amorphous Al71B29 oxynitride with 24% N
functional: ML-r2SCAN+rVV10
remark: a learned potential made the glass
average nearest-neighbor bond length: 1.739 Å